Formula, Symmetry, Method, Remark, Result
TeS2O9, P-1, ML-r2SCAN meta-GGA, -, effective mass (holes) 6 m_0
ZnCa2F6, P4_2/mnm, ML-r2SCAN meta-GGA, -, effective mass (holes) 4 m_0
Ho2Ba4Te, I4/mmm, ML-HSE06 hybrid DFT, 4f levels left out, estimated bandgap energy 0.0 eV
amorphous Si76Cu14K10 oxynitride with 55% N, -, ML-r2SCAN+rVV10, a learned potential made the glass, elastic modulus 127 GPa